Properties predicted by machine learning for possibly hypothetical materials.

In$_{0.375}$Al$_{0.625}$As$_{0.5625}$P$_{0.4375}$/In$_{0.3125}$Al$_{0.3125}$Ga$_{0.375}$As heterojunction on a (001) InP substrate by ML-HSE06+SOC (remark: this method failed a lab check) => VBM of the first layer relative to the second layer -0.3 eV